Estimated by a model fitted to DFT

the cubic Nb3Pt(110)/α-CdP2(100) interface was studied in ML-estimated r²SCAN+rVV10 (remark: this method failed a lab check: work of separation), where its work of separation per unit area equals 2.37 J/m^2.
Al3Sc(111) on TiO2(110) (rutile structure) was studied in ML-estimated r²SCAN+rVV10 (remark: this method failed a lab check: a work of adhesion's change between two substrates), where its interface separation energy equals 1.83 J/m^2.
the hexagonal Dy(10-11)/C15 PrMg2(100) interface was studied in ML-estimated r²SCAN+rVV10, where its work of separation per unit area equals 2.05 J/m^2.
Within ML-estimated r²SCAN+rVV10, the BaWO4(101)–Ag(111) interface (remark: this method failed a lab check: a work of adhesion's change between two substrates) is found to have an interface separation energy of 0.45 J/m^2.
the orthorhombic CsO(011)/cubic Si(100) interface was studied in ML-estimated r²SCAN+rVV10, where its work of separation per unit area equals 0.38 J/m^2.
the zinc-blende ZnTe(100)/cubic AlP(100) interface was studied in ML-estimated r²SCAN+rVV10, where its work of separation per unit area equals 1.05 J/m^2.
Pm-3m CoGa(110) on Pm-3m TiRe(100) was studied in ML-estimated r²SCAN+rVV10, where its work of separation per unit area equals 4.38 J/m^2.
the hexagonal Mg(10-10)/cubic Rb2TeCl6(100) interface was studied in ML-estimated r²SCAN+rVV10 (remark: this method failed a lab check: work of separation), where its work of separation per unit area equals 0.3 J/m^2.
I-4 Ti3Ge(101) on C2/c Pd5B2(100) was studied in ML-estimated r²SCAN+rVV10, where its work of separation per unit area equals 3.89 J/m^2.
Within ML-estimated r²SCAN+rVV10, the monoclinic Co2Al9(001)/chalcopyrite ZnSnSb2(100) interface (remark: this method failed a lab check: work of separation) is found to have a work of separation per unit area of 1.38 J/m^2.
Within ML-estimated r²SCAN+rVV10, the orthorhombic CaH2(011)/stannite Cu2CdGeTe4(103) interface is found to have a work of separation per unit area of 0.82 J/m^2.
Within ML-estimated r²SCAN+rVV10, the cubic La(100)/orthorhombic VB(010) interface is found to have a work of separation per unit area of 2.85 J/m^2.